Output of a DFT surrogate for real and hypothetical materials.

MgSnAs2 [I-42d], Li on Mg's site
functional: ML-r2SCAN with HSE06 band edges
remark: further charges may be stable
transition level above valence band (0/-1): 0.03 eV

Sn3Ge20 [Pm-3n]
functional: ML-r2SCAN+rVV10
mean electron effective mass: 0.149 electron masses